Surrogate-model predictions

| compound | functional | remark | work of separation [J/m²] |
|---|---|---|---|
| GaAs(110) covered by NbC(100) | ML-predicted r2SCAN+rVV10 | this method failed a lab check: work of separation | 0.69 |
| ZrGe(001) covered by Pb(100) | ML-predicted r2SCAN+rVV10 | - | 1.31 |